| Compound | Method | Remark | Result |
|---|---|---|---|
| amorphous boron-carbon-nitrogen-hydrogen (27 at.% B, 28 at.% C, 13 at.% N and 32 at.% H, 2.721 g/cc) | ML-r2SCAN | a learned potential made the glass | static dielectric constant 8.7 |
| Fd-3m YRh2(110) on Fm-3m CaO(100) | ML-r²SCAN+rVV10 with HSE06 band edges | this method failed a lab check | electron barrier 1.75 eV |